Read every value below as a machine-learned estimate of what the stated method would give, not as a calculation or measurement. Some random noise has been added.

In ML-estimated HSE06, the pair dissociation energy (energy needed to split the neutral pair into isolated neutral defects) associated with Ni on the Si sublattice directly beside the V_Si defect in SiGe is 0.38 eV.
Question: For Rh(111) on IrO2(101) (rutile structure) with B at an areal density of 4.1 nm^-2 trapped beneath the film (remark: this method has passed no lab check, and failed one on pairs that react), what is the work of adhesion (energy per area to part the interface into relaxed surfaces, leaving the impurity where the energy is lower) in ML-estimated r2SCAN+rVV10? Answer: 2.5 J/m2.
ML-estimated r2SCAN+rVV10 predicts the work of separation after relaxation for Sr(001) bonded to LaScO3(100) (orthorhombic perovskite structure) with an amount of O equivalent to 1.50 ML in between (remark: this method failed a lab check: a work of adhesion's change between two substrates) to be about 0.6 J/m2.
Property: bulk-to-interface segregation energy; system: Te substituting for Si at the Si(111) face beneath a layer of V3Ge (remark: an idealized interface); ML-estimated r2SCAN value: -1.2 eV.
Question: For a single F atom replacing N adjacent to interstitial Li in GaN (P63mc), what is the binding energy (cost of moving the two defects far apart, all species neutral) in ML-estimated HSE06? Answer: 1.0 eV.
Next is a vacancy whose nearest neighbours include one N and one Ga in Ge, where ML-estimated HSE06 puts the total binding energy (fully separated minus clustered, neutral charge states throughout) at 2.5 eV.
Turning to interstitial Co with Sn substituting for Si as its nearest neighbour in SiGe (remark: all defects neutral), the ML-estimated HSE06 binding energy amounts to about 0.0 eV.
Result for N on the C sublattice adjacent to one Pd atom in an interstitial position in 4H-SiC (remark: all defects neutral), ML-estimated HSE06 level, defect-defect binding energy: about 2.65 eV.
[ML-estimated HSE06] The binding energy for SiGe (F-43m) containing Cr at an interstitial site and the Co_i defect as nearest neighbours (remark: all defects neutral) is 0.9 eV.
The work of separation for Tl(0001) in contact with W2C(111) (ζ-Fe2N structure) across an interface containing 10.9 atoms/nm² of F (remark: not checked against measurements), according to ML-estimated r2SCAN, is about 0.81 J/m².
The ML-estimated HSE06 prediction for the association energy (energy released on pairing, with all species neutral) of the Cr_i defect and one F atom in an interstitial position on neighbouring sites in germanium is 0.9 eV.
Here the relaxed film-substrate work of separation for a film of Pt(111) on andalusite-type Al2SiO5(101) with 13.3 atoms/nm² of Ti at the interface (remark: this method failed a lab check: a work of adhesion's change between two substrates) is given by ML-estimated r2SCAN+rVV10 as 1.50 J/m².
Evaluating the pair binding energy for the Cu-on-W substitution in the first coordination shell of an added H atom on top of the layer in monolayer WS2 (remark: all defects neutral) with ML-estimated HSE06 gives 2.4 eV.
The ML-estimated r2SCAN number for the interfacial segregation energy (energy at the preferred interface site, taking the semiconductor interior as zero) of a single Nb interstitial at an interface site in the V3Ir/Si(001) stack (remark: an idealized interface) is about -2.9 eV.
The ML-estimated r2SCAN data give the dopant segregation energy (best interface site relative to the semiconductor interior, negative if the interface is preferred) for a single P atom replacing Si at the buried interface of Pt3Si (cementite type)-covered SiGe(001) (remark: an idealized interface) as about -1.2 eV.
